Machine-learning estimates for known or invented materials (not first-principles results).

Formula & Space group & Case & Functional & Remark & Result \\
\hline
PtSe$_{2}$O$_{6}$F$_{2}$ & P$\bar{3}$ & - & ML-r2SCAN+rVV10 & without LO-TO splitting & highest zone-center phonon 895 cm⁻¹ \\
Zn$_{4}$AuBe$_{5}$ & Pmmm & - & ML-r2SCAN & - & plasma frequency 6.9 eV \\
Mg$_{35}$Se & P3m1 & (11$\bar{2}$0)-oriented surface & ML-RPBE & - & adsorption energy of CO by RPBE -0.5 eV \\
NpPaO$_{6}$ & I4/mmm & Al$_{Np}$ center & ML-r2SCAN with HSE06 band edges & further charges may be stable & transition level above valence band (+1/0) 1.0 eV \\
Bi$_{3}$Ag$_{2}$NiFeO$_{9}$ & P2$_{1}$/m & 300 K & ML-r2SCAN+U & - & isotopically pure lattice thermal conductivity 2.0 W/(m K) \\
Ba2RaB12O21 & Pmn21 & - & ML-PBE0 & without LO-TO splitting & highest zone-center phonon 1497 cm⁻¹ \\
PdPS (palladium phosphide sulfide) & Pbcn & - & ML-HSE06 & - & electronic permittivity 11 \\
AlGaP$_{2}$ & P$\bar{4}$m2 & Se$_{P}$ center & ML-r2SCAN with HSE06 band edges & further charges may be stable & transition level above valence band (0/-1) 2.4 eV \\